Estimated by a model fitted to DFT

We ran estimated hybrid DFT (HSE06) on the P_C-Liᵢ associate in 4H-SiC (space group P6₃mc, No. 186) (remark: shallow levels aren't counted) and found that its (+2/0) charge transition level above the VBM is 2.51 eV.
We ran surrogate hybrid DFT (HSE06) on the Ca_Ga-Coᵢ associate in beta-Ga₂O₃ (space group C2/m, No. 12) (remark: shallow levels aren't counted) and found that its (+1/0) charge transition level above the VBM is 2.93 eV.
We ran ML-estimated hybrid DFT (HSE06) on the F_As-Zr_Ga associate in GaAs (remark: shallow levels aren't counted) and found that its (+3/+1) charge transition level above the VBM is 0.26 eV.
We ran ML-estimated hybrid DFT (HSE06) on the Cu_Hf-Oᵢ associate in monoclinic HfO₂ (space group P2₁/c, No. 14) (remark: shallow levels aren't counted) and found that its (0/−1) charge transition level above the VBM is 1.38 eV.
We ran estimated hybrid DFT (HSE06) on the Ge_Si-Sr_Si associate in quartz (SiO₂) (space group P3₂21, No. 154) (remark: shallow levels aren't counted) and found that its (−1/−2) charge transition level above the VBM is 3.34 eV.
When the Re_Zr-Feᵢ associate in monoclinic ZrO₂ is calculated with ML-estimated hybrid DFT (HSE06) (remark: shallow levels aren't counted), the (+6/+5) charge transition level above the VBM is 1.03 eV.
We ran ML-hybrid DFT (HSE06) on B on Ga's site next to interstitial Fe in wurtzite GaN (space group P63mc) (remark: shallow levels aren't counted) and found that its (+3/+2) charge transition level above the VBM is 0.2 eV.
We ran ML-hybrid DFT (HSE06) on Ca on Al's site next to Sc on Al's site in theta-Al2O3 (space group C2/m) (remark: shallow levels aren't counted) and found that its (0/−1) charge transition level above the VBM is 0.95 eV.
When the Cl_Si-Fᵢ associate in Si is calculated with surrogate hybrid DFT (HSE06) (remark: shallow levels aren't counted), the (+2/+1) charge transition level above the VBM is 0.81 eV.
When B on Hf's site next to Lu on Hf's site in HfZrO4 (space group Pc) (an ordered alloy) is calculated with estimated hybrid DFT (HSE06) (remark: shallow levels aren't counted), the (0/−2) charge transition level above the VBM is 1.4 eV.
When the C_Al-C_Al associate in AlN is calculated with ML-hybrid DFT (HSE06) (remark: shallow levels aren't counted), the (+3/+2) charge transition level above the VBM is 0.1 eV.
When the Ge_Si-Naᵢ associate in beta-Si₃N₄ (space group P6₃/m, No. 176) is calculated with ML-predicted hybrid DFT (HSE06) (remark: shallow levels aren't counted), the (−1/−3) charge transition level above the VBM is 5.74 eV.